To the reader: each result here is what a machine-learned model estimates the named functional would give, not a calculation or measurement. Some random noise has been added.

For the Cr interstitial at the junction of Er and Si (110) (remark: an idealized interface), the interfacial segregation energy (energy at the preferred interface site, taking the semiconductor interior as zero) at the surrogate DFT-r2SCAN level of theory is -2.3 eV.
The minimum segregation energy (interface minus semiconductor interior, at the most favourable site) obtained with surrogate DFT-r2SCAN for a single Zn atom replacing Ge placed at the La₂Ni₃-on-Ge (110) interface (remark: an idealized interface) is -0.6 eV.
Modelling Se occupying one Si site at an interface site in the Hf (hcp)/SiGe (001) stack (remark: an idealized interface) with surrogate DFT-r2SCAN, one finds that the bulk-to-interface segregation energy is -3.1 eV.
With the surrogate DFT-r2SCAN functional, the solute segregation energy (energy with the dopant at its preferred interface site less that with it in the semiconductor) for In on a host lattice site at the Pt₃Si/Ge (111) interface (remark: an idealized interface) works out to -1.1 eV.
Method: surrogate DFT-r2SCAN; property: bulk-to-interface transfer energy (dopant energy at the best interface site minus that in the semiconductor); structure: a single Cr interstitial at the interface between a-Al₂Hf₂O₇ and Si (001) (remark: an idealized interface; a learned potential made the glass); value: 0.3 eV.
[surrogate DFT-r2SCAN] The energy of segregation (dopant at the optimal interface site minus dopant in the semiconductor) for Au₂Ga on Si (110) with substitutional Te on the Si site at the interface (remark: an idealized interface) is -1.9 eV.
If surrogate DFT-r2SCAN is used for Li on Ge (110) with the Be-on-Ge substitution at the interface (remark: an idealized interface), the resulting minimum segregation energy (interface minus semiconductor interior, at the most favourable site) is -1.6 eV.
At the surrogate DFT-r2SCAN level, the segregation energy (negative when the best interface site is more stable than a site inside the semiconductor) for the ZrGe (FeB type)/SiGe (001) interface with the Au_i defect (remark: an idealized interface) is -2.82 eV.
